Approximate values: calculated results with some random noise added.

Here the top of the highest hop in which the guest moves for diffusion of the Cl$_{\mathrm{O}}$-Vac$_{\mathrm{O}}$ complex in corundum aluminium oxide (No. 167, 3+ charge state) is given by approximate DFT-HSE06 as about 0.66 eV.
At the approximate HSE06 with spin–orbit coupling level, the electron barrier from the first layer into the second for the junction between HgMgSe (Hg content 43.75%) and CdSSe (Se content 43.75%), strained to GaSb (110) is -0.16 eV.
Going by approximate DFT-r2SCAN, the upper bound on the migration barrier (in all three dimensions) for interstitial hydrogen diffusion in ordered crystalline IGZO (No. 10, 1+ charge state) should be about 0.90 eV.
Our approximate DFT-HSE06 estimate of the metastable transition level above valence band (-2/-3) for a silicon–lanthanum defect pair (Si$_{\mathrm{Hf}}$–La$_{\mathrm{Hf}}$) in monoclinic hafnium dioxide (No. 14) (remark: some electrons of La_Hf–Si_Hf(-3) may be the host's own) is about 5.30 eV.
If approximate DFT-r2SCAN is used for a hydrogen–arsenic defect pair (H$_{\mathrm{i}}$–As$_{\mathrm{C}}$) in diamond (carbon) (remark: As_C–H_i(+2) is lower with its parts further apart), the resulting transition level above valence band (+2/+1) is about -0.1 eV.
For a system consisting of the PbBi$_{2}$Te$_{4}$/HfS$_{2}$ vdW heterojunction, the approximate r2SCAN+rVV10 with HSE06 band edges electron barrier from the lower sheet into the upper is about 0.03 eV.
